The ML-estimated thermal conductivity of AgNdSe2 [P2_1/c, No. 14] is close to 0.90 W/(m K).
The ML-estimated thermal conductivity of Sc0.92Yb0.08BO3 is close to 12.4 W/(m K).
The ML-estimated thermal conductivity of CuCo0.3Sn1.7S4 is close to 1.37 W/(m K).
The ML-estimated thermal conductivity of TlAlTe2 is close to 0.90 W/(m K).
The ML-estimated thermal conductivity of LiLaGe2O6 is close to 2.25 W/(m K).